Approximate values from a learned model for possibly hypothetical materials (not calculations)

We ran ML-HSE06 on Na2Cd4MnO4(ClO4)(OH)8 (P1, #1) and found that its estimated energy gap is 1.89 eV.
We ran ML-HSE06 on rubidium lithium thorium telluride (RbLiThTe3) (Cmcm, #63) and found that its estimated energy gap is 2.29 eV.
When intermetallic Y5GaBi2 (Pm-3n, #223) is calculated with ML-HSE06, the estimated energy gap is 0.00 eV.
We ran ML-HSE06 on HfCd6Ag2Br10 (Pnma) and found that its estimated energy gap is 0.86 eV.
When Mn3AlCrGa2B11 (P63/mmc) is calculated with ML-HSE06, the estimated energy gap is 0.00 eV.
When Al3BN4 (I-42m, #121) is calculated with ML-HSE06, the estimated energy gap is 4.43 eV.
When platinum zinc oxide (PtZn24O47) (P1, #1) is calculated with ML-HSE06, the estimated energy gap is 3.20 eV.
We ran ML-GW (G0W0 from r2SCAN) on sodium gallium selenide (NaGaSe2) (C2, #5) and found that its estimated energy gap is 3.57 eV.
When lithium yttrium neptunium sulfide (LiYNpS4) (Imma, #74) is calculated with ML-HSE06, the estimated energy gap is 2.57 eV.
We ran ML-GW (G0W0 from r2SCAN) on HoSbO4 (I4_1md, #109) (remark: 4f levels left out) and found that its estimated energy gap is 3.83 eV.
We ran ML-HSE06 on Sb4Au3Si (Fd-3m, #227) and found that its estimated energy gap is 0.00 eV.
We ran ML-HSE06 on Er2GeBr2 (C2, #5) (remark: 4f levels left out) and found that its estimated energy gap is 0.55 eV.
When Hf9H10PtN6O (P-1, #2) is calculated with ML-HSE06, the estimated energy gap is 0.00 eV.
We ran ML-HSE06 on Sc6Nd2O11 (P63/mmc) (remark: 4f levels left out) and found that its estimated energy gap is 0.34 eV.
We ran ML-HSE06 on SrPdCl6 (R-3m) and found that its estimated energy gap is 1.73 eV.
When intermetallic RhRe2Ru (Fm-3m, #225) is calculated with ML-HSE06, the estimated energy gap is 0.00 eV.
When Mg6PbSe2S6 (Fm-3m, #225) is calculated with ML-HSE06, the estimated energy gap is 1.13 eV.
When potassium indium gold selenide (K2InAuSe4) (I-42m, #121) is calculated with ML-HSE06, the estimated energy gap is 0.88 eV.
When In3PSe2S (Cm) is calculated with ML-HSE06, the estimated energy gap is 1.46 eV.
When Ba3GaS4Br (I422, #97) is calculated with ML-HSE06, the estimated energy gap is 4.01 eV.
When lutetium iron chromium oxide (LuFe2CrO6) (R3, #146) is calculated with ML-HSE06, the estimated energy gap is 3.11 eV.
When sodium scandium vanadium oxide (Na3ScV2O8) (P-3m1, #164) is calculated with ML-GW (G0W0 from r2SCAN), the estimated energy gap is 5.71 eV.
When Li4CoSiO6 (C2) is calculated with ML-HSE06, the estimated energy gap is 2.98 eV.
When Ce3Cu8Sn3Sb2Pd3 (P2/m) is calculated with ML-HSE06, the estimated energy gap is 0.00 eV.
When C22F30NbTe4 (P-1, #2) is calculated with ML-HSE06, the estimated energy gap is 1.60 eV.
When NiPtIrO6 (P-31c) is calculated with ML-HSE06, the estimated energy gap is 0.69 eV.
When cesium tin telluride (Cs4SnTe4) (P4_2/nmc, #137) is calculated with ML-HSE06, the estimated energy gap is 2.09 eV.
When Ir10H8Mg2ZnN2S2 (C2/m, #12) is calculated with ML-HSE06, the estimated energy gap is 0.00 eV.
When AlSi2Bi (P1, #1) is calculated with ML-HSE06, the estimated energy gap is 0.15 eV.
We ran ML-HSE06 on yttrium rhodium fluoride (Y11RhF36) (P1, #1) and found that its estimated energy gap is 4.18 eV.
When strontium lead tin selenide (Sr2Pb3SnSe6) (C2/m, #12) is calculated with ML-DD-r2SCANH with spin-orbit coupling, the estimated energy gap is 1.04 eV.
When Ba2La2Sb2S (I4/mmm, #139) is calculated with ML-HSE06, the estimated energy gap is 0.00 eV.